Estimates from a network trained on simulations for real and hypothetical materials

When AgF5KLuO (Pna21) is calculated with ML-r2SCAN meta-GGA, the distance to the next valence band is 0.001 eV.
We ran ML-r²SCAN+rVV10 on Cs4Np3S8Y (R-3m) and found that its distance to the next valence band is 0.004 eV.